## InAsP (P content 62.5%)/InGaSb (In content 25%) on AlP0.125Sb0.875(001)
ML-HSE06+SOC results
predicted band gap E_g of InAs0.375P0.625: 0.72 eV

## Hg0.4375Zn0.4375Cd0.125Te/Zn0.5Cd0.5Te on CdTe(110)
ML-HSE06+SOC results
predicted band gap E_g of Hg0.4375Zn0.4375Cd0.125Te: 0.473 eV